Estimates, from a fitted model

For each compound: ML-estimated lattice constant [Å]; ML-estimated heat of formation [eV/at.]; ML-estimated Young's modulus [GPa]; ML-estimated average volume per atom [Å³]
Ca<sub>3</sub>FeO [Pm-3m, #221] = 5.478, -1.20, 68, 22.9
TiGa4 [Im-3m] = 5.555, -0.34, 136, 16.62
Pt<sub>0.68</sub>N<sub>0.32</sub>B<sub>2</sub> [P6<sub>3</sub>/mmc, #194] = 3.383, -0.18, 295, 9.03
Ni<sub>1.76</sub>Mg<sub>0.24</sub>GeO<sub>4</sub> [Fd-3m, #227] = 8.56, -1.75, 211, 9.95
CsO₇SbZn₄ [P6₃mc, #186] = 6.237, -1.81, 111, 13.87
Cu0.635Ga0.62Ge0.375Se0.03S1.97 [I-42d] = 5.406, -0.66, 81, 19.68
BaSiF<sub>3</sub> [P4/nmm, #129] = 5.938, -3.29, 51, 17.93
Pr2TaC2 [P42/mnm] = 5.711, -0.51, 151, 18.10
Ag<sub>3</sub>O<sub>7</sub>ScSi<sub>2</sub> [P6<sub>3</sub>/mmc, #194] = 6.80, -2.26, 107, 12.56
TlGe [P4/mmm] = 4.105, 0.10, 30.1, 25.2
Pr<sub>3</sub>WO<sub>6</sub>Br<sub>3</sub> [P6<sub>3</sub>/m, #176] = 9.32, -2.97, 108, 16.78
PrMo<sub>16</sub>N<sub>44</sub> [R-3, #148] = 10.68, -0.07, 111, 13.46
As<sub>4</sub>NiMg [F-43m, #216] = 7.91, -0.31, 106, 18.56
Sr3PCl3 [Pm-3m] = 5.750, -2.34, 58, 30.4
CsCr<sub>3</sub>S<sub>2</sub>NH<sub>2</sub> [P-42<sub>1</sub>m, #113] = 6.66, -0.67, 57, 17.22
LaSn<sub>1.8</sub>Pb<sub>1.2</sub> [Pm-3m, #221] = 4.624, -0.60, 55, 28.5
YGa2Pt5 [I4/mmm] = 4.088, -0.82, 169, 15.96
Au<sub>0.1</sub>Pt<sub>0.9</sub> [Fm-3m, #225] = 7.99, 0.02, 181, 15.14
KPPtSe<sub>4</sub> [I4/mcm, #140] = 8.43, -0.57, 22.8, 27.8
KBe<sub>2</sub>TlF<sub>2</sub>O<sub>3</sub> [R32, #155] = 4.592, -2.44, 76, 13.21
NdSnIr [P-62m] = 7.68, -0.85, 119, 21.8
CeNi<sub>4</sub>Sb<sub>12</sub> [Im-3, #204] = 9.41, -0.32, 121, 22.8
Sr<sub>3</sub>FeRuS<sub>7</sub> [I4/mmm, #139] = 9.31, -1.42, 59, 22.8
CaFe<sub>5</sub> [P6/mmm, #191] = 5.572, 0.04, 135, 14.72